Surrogate-model predictions

P4/mmm CoPt(101) on F-43m GaP(111)A by surrogate r2SCAN+rVV10 (remark: this method failed a lab check: work of separation) => work per unit area to separate the interface into two free surfaces 2.1 J/m2
GeTe (11-20) (R3m)/GaF$_3$ (10-14) (R-3c) junction by surrogate r2SCAN+rVV10 => work per unit area to separate the interface into two free surfaces 0.5 J/m2
Ti$_5$Si$_4$ (001) (P4$_1$2$_1$2)/V$_3$B$_2$ (100) (P4/mbm) junction by surrogate r2SCAN+rVV10 => work per unit area to separate the interface into two free surfaces 5 J/m2
HfC (100) (Fm-3m)/NbRh$_3$ (100) (Pm-3m) junction by surrogate r2SCAN+rVV10 => work per unit area to separate the interface into two free surfaces 3.4 J/m2
Co$_2$MnSi (110) (Fm-3m)/Hf$_5$Te$_4$ (100) (I4/m) junction by surrogate r2SCAN+rVV10 => work per unit area to separate the interface into two free surfaces 1.5 J/m2
MoC (11-20) (P-6m2)/TiGa$_3$ (101) (I4/mmm) junction by surrogate r2SCAN+rVV10 => work per unit area to separate the interface into two free surfaces 3.7 J/m2
Rh (100) (Fm-3m)/CaSnO$_3$ (010) (Pnma) junction by surrogate r2SCAN+rVV10 (remark: this method failed a lab check: work of separation) => work per unit area to separate the interface into two free surfaces 2.3 J/m2
Dy$_2$O$_3$ (110) (Ia-3)/Cu$_3$VSe$_4$ (110) (P-43m) junction by surrogate r2SCAN+rVV10 => work per unit area to separate the interface into two free surfaces 0.9 J/m2